compound	functional	density [g/cm³]
amorphous 58.2GeO₂–25.5Y₂O₃–16.3La₂O₃ (mol%)	an ML model of a learned potential	4.93
amorphous Ga7Si10Te66As17	an ML model of a learned potential	5.08
a-Si₀.₇₈Y₀.₂₂O₁.₅₄₄N₀.₂₃₁	an ML model of a learned potential	3.00
a-Si₁₄Sb₉S₇₇	an ML model of a learned potential	2.27
amorphous S52Y32Ga11Sc5 oxide	an ML model of a learned potential	3.67
a-Mg₀.₅₃Si₀.₄₇O₁.₀₅₁N₀.₂₇₉	an ML model of a learned potential	2.77
amorphous Se57La25Ta18 oxynitride with 26% N	an ML model of a learned potential	5.30
amorphous 74.6GeO₂–18.3Al₂O₃–7.1TiO₂ (mol%)	an ML model of a learned potential	3.25
a-Si₀.₅₅Al₀.₂₉Sc₀.₁₃Y₀.₀₃O₁.₃₈₁N₀.₂₆₃	an ML model of a learned potential	2.80
a-Si₀.₇₇Ta₀.₂₃O₁.₅₃₈N₀.₃₈₅	an ML model of a learned potential	3.63
amorphous 79.5SiO₂–15.7Al₂O₃–4.8Y₂O₃ (mol%)	an ML model of a learned potential	2.53
a-Sb₁₀Si₉Te₆₃S₁₈	an ML model of a learned potential	4.95
a-Si₂₃Te₇₇	an ML model of a learned potential	4.69
amorphous 79Ta₂O₅–21Al₂O₃ (mol%)	an ML model of a learned potential	5.96
amorphous S20Si22Te58	an ML model of a learned potential	4.05
a-Ge₂₉Al₁₉Te₂₈Se₂₄	an ML model of a learned potential	4.64